Surrogate-model predictions

Crystal & Theory & Remark & Work of separation [J m⁻²] \\
\hline
film of B$_{27}$-TiB(001) on hexagonal WB$_2$(10$\bar{1}$2) & surrogate r2SCAN+rVV10 & - & 4 \\
TiAl(101)/Li$_2$SiO$_3$(100) (lithium metasilicate type) & surrogate r2SCAN+rVV10 & this method failed a lab check: a work of adhesion's change between two substrates & 0.6 \\
film of cubic NbC(100) on tetragonal Ti$_4$O$_5$(101) & surrogate r2SCAN+rVV10 & - & 3.2 \\
film of cubic Li$_2$S(111) on cubic BaSnO$_3$(100) & surrogate r2SCAN+rVV10 & - & 1.2 \\
film of trigonal Li$_2$ZrF$_6$(10$\bar{1}$0) on rhombohedral RbLuSe$_2$(10$\bar{1}$4) & surrogate r2SCAN+rVV10 & - & 0.3 \\
film of hexagonal MoC(11$\bar{2}$0) on tetragonal TeO$_2$(101) & surrogate r2SCAN+rVV10 & this method failed a lab check: work of separation & 2 \\
film of hexagonal NdGa$_2$(0001) on orthorhombic TiGe$_2$(010) & surrogate r2SCAN+rVV10 & - & 2.4 \\
film of tetragonal Zr$_3$Te(110) on hexagonal LaCu$_2$(10$\bar{1}$1) & surrogate r2SCAN+rVV10 & - & 2.8 \\
film of Chevrel-phase Mo$_3$Te$_4$(10$\bar{1}$1) on rhombohedral Y$_2$C(0001) & surrogate r2SCAN+rVV10 & - & 2.3 \\
CuZn(110) on N-ended Ta2N(0001) (ε-Fe2N structure) & surrogate r2SCAN+rVV10 & this method has passed no lab check, and failed one on pairs that react & 1.8 \\
Fm-3m Cu(100) on P4/mmm NbIr(100) & surrogate r2SCAN+rVV10 & - & 3.8 \\
film of cubic LaZn(110) on cubic LuRh$_2$(110) & surrogate r2SCAN+rVV10 & - & 3.3 \\
film of α-Pt$_2$Si(112) on cubic Li$_2$Te(111) & surrogate r2SCAN+rVV10 & this method failed a lab check: work of separation & 1 \\
film of tetragonal Ba$_2$Nb$_5$O$_9$(001) on fcc Pt(100) & surrogate r2SCAN+rVV10 & - & 2.2 \\
film of cubic HfRu(100) on tetragonal NbP(001) & surrogate r2SCAN+rVV10 & - & 5.9 \\
film of hexagonal Ni$_3$N(0001) on monoclinic HfTe$_3$(001) & surrogate r2SCAN+rVV10 & - & 1.9 \\